amorphous Al50Te30Ta20 oxide | ML-HSE06 (remark: a learned potential made the glass) | estimated electronic band gap taking tail states into account 4.2 eV
indium tantalum selenide InTa3Se2 (space group P4/mmm, #123) | ML-r2SCAN | incompressibility 70 GPa
cobalt (Co) (space group Im-3m, #229), Sr as a dilute alloying solute | ML-r2SCAN | E_sol relative to the pure solute element 4.7 eV
AlN (000-1) with an YCu5 overlayer | ML-r²SCAN with HSE06 band edges (remark: this method failed a lab check) | electron barrier height 2.4 eV